Values estimated by a neural network (not first-principles results)

Calculations on HfTiRu2O8 in P1 with ML-r2SCAN meta-GGA yield a B_0 of 221 GPa. Calculations on amorphous Hf0.57Sr0.21La0.14Nb0.08O1.76 with ML-r²SCAN+rVV10 (remark: a learned potential made the glass) yield a mass density of 7.4 g/cm³. Calculations on ReClO7 in P-1 with ML-r²SCANh yield a ΔE_f of -0.8 eV per atom. With ML-r2SCAN meta-GGA, we obtain for the Cs3Sr2Ca2Bi3F20(301) surface in I41/amd an ionization potential (IP) of 6.8 eV.